These calculated values have been blurred a little, so none is exact.

With approximate r2SCAN+rVV10 with HSE06 band edges, the barrier height Φ<sub>Bp</sub> for a film of tetragonal TiAlN<sub>2</sub>(001) [rock salt (100)] on cubic Ho<sub>2</sub>O<sub>3</sub>(110) (remark: this method failed a lab check: a barrier's change between two metals on one substrate; 4f levels left out) is about 4.9 eV.
The VBO (semiconductor relative to the insulator) that approximate r2SCAN with hybrid band edges, after melting in r2SCAN assigns to amorphous Hf0.9Sc0.1O1.95 on Si (remark: this method failed its lab check) is 2.87 eV.
The approximate r2SCAN+rVV10 with HSE06 band edges data give the barrier height Φ<sub>Bp</sub> for a film of fcc Ni(100) on TiO<sub>2</sub>(112) (I4<sub>1</sub>/amd) (remark: this method failed a lab check: a barrier's change between two metals on one substrate) as about 3.43 eV.
For TiSi/Si(001), with interfacial Zr (remark: this method failed its lab check), we find the approximate r2SCAN with HSE06 band edges barrier height Φ<sub>Bp</sub> to be 0.6 eV.
Going by approximate r2SCAN+rVV10 with HSE06 band edges, the barrier height Φ<sub>Bp</sub> for a film of B2 YAg(100) on tetragonal AlGaAs<sub>2</sub>(001) [zincblende (100)] (remark: this method failed a lab check: a barrier's change between two metals on one substrate) should be 1.27 eV.
With exchange and correlation described by approximate r2SCAN+rVV10 with HSE06 band edges, the barrier height Φ<sub>Bp</sub> for a film of rock-salt NdS(100) on rhombohedral NaNO<sub>3</sub>(10-14) (remark: this method failed a lab check: a barrier's change between two metals on one substrate; 4f levels left out) is about 4.60 eV.
In the case of PdGe/GaN(0001) (remark: this method failed its lab check), the barrier height Φ<sub>Bp</sub> from approximate r2SCAN with HSE06 band edges is 2.16 eV.
